ML-r2SCAN+rVV10 with HSE06 band edges predicts that an orthorhombic SnS (100)/tetragonal Ba2SnO4 (001) heterostructure has a VBM of SnS relative to Ba2SnO4 of 2.22 eV. ML-r2SCAN with HSE06 band edges gives a film of VPt on α-Ga2O3 (0001) (remark: this method failed a lab check) an n-type Schottky barrier height of 0.58 eV. ML-RPBE gives the (010) facet of In7CoPd15Se24 in Amm2, No. 38 a hydrogen adsorption energy calculated with the RPBE functional of -0.04 eV. ML-r2SCAN+U gives a neutral O-site vacancy in MgPbSiO4 in Pnma, No. 62 (oxygen-rich environment) an E_f of 5.46 eV. ML-r2SCAN+rVV10 gives Na2CeF6 in R-3, No. 148 a hole effective mass of 8.4 mₑ. ML-HSE06 predicts that Fr2K2YICl6 in P-1 has an estimated VBM–CBM gap of 5.29 eV. ML-r²SCAN predicts that the (103) facet of SrLa2Al2O7 in I4/mmm, No. 139 (from the bulk band edges) has an E_vac − E_VBM of 4.99 eV. ML-r²SCAN gives the (001) facet of YAgTiO4 in P4/nmm, No. 129 an E_surf of 0.70 J m-2.